Surrogate-model predictions

crystal, method, remark, work of separation [J/m²]
LuMg(110)/ZrAl3(001) stack, surrogate r²SCAN+rVV10, -, 2.6
rock salt-structured KBr(110)–V(110) interface, surrogate r²SCAN+rVV10, this method failed a lab check: a work of adhesion's change between two substrates, 0.6
ZrNi3(10-10)/Re(10-11) stack, surrogate r²SCAN+rVV10, -, 5.6
MgMoN2(0001)/MnTiO3(01-12) stack, surrogate r²SCAN+rVV10, -, 2.3
BaMoO3(111)/SiO2(101) (P41212) stack, surrogate r²SCAN+rVV10, this method failed a lab check: work of separation, 2.9
MgCl2(0001)/KLaTe2(0001) stack, surrogate r²SCAN+rVV10, -, 0.1
C-terminated antiperovskite-structured Ti3AlC(111)–La(111) interface, surrogate r²SCAN+rVV10, "this method has passed no lab check, and failed one on pairs that react", 3
Ba2NF(10-14)/ZnGa2O4(100) stack, surrogate r²SCAN+rVV10, -, 1.9